Estimates for ideal, clean interfaces

Compound & Method & Remark & Work of separation [J/m²] \\
\hline
Sb(0001) bonded to orthorhombic perovskite-structured CaTiO$_3$(100) & estimated r²SCAN+rVV10 & this method failed a lab check: a work of adhesion's change between two substrates & 0.33 \\
KErTe$_2$(0001) on top of As$_2$S$_3$(010) & estimated r²SCAN+rVV10 & - & 0.35 \\
Th$_3$N$_4$(01$\bar{1}$5) on top of PbS(111) & estimated r²SCAN+rVV10 & - & 0.42 \\
PdHg(110) on top of PbSe(110) & estimated r²SCAN+rVV10 & this method failed a lab check: work of separation & 1.15 \\
Na(100) on top of YSF(10$\bar{1}$0) & estimated r²SCAN+rVV10 & this method failed a lab check: work of separation & 0.56 \\
Y$_2$C(0001) on top of SrN$_2$O$_6$(111) & estimated r²SCAN+rVV10 & this method failed a lab check: work of separation & 4.03 \\
CaBr$_2$(010) on top of LaCuO$_2$(11$\bar{2}$0) & estimated r²SCAN+rVV10 & - & 0.62 \\
K(110) on top of Mo$_2$B(211) & estimated r²SCAN+rVV10 & - & 1.1 \\
PbF$_2$(110) on top of CdTe(110) & estimated r²SCAN+rVV10 & - & 0.22 \\
Ca(001) bonded to Co2Si-structured Ni$_2$Si(101) & estimated r²SCAN+rVV10 & this method has passed no lab check, and failed one on pairs that react & 2.46 \\
V$_2$C(110) on top of WN(0001) & estimated r²SCAN+rVV10 & - & 6.07 \\
Pm-3m SrMg(111) on Fm-3m TbTe(100) & estimated r²SCAN+rVV10 & - & 0.93 \\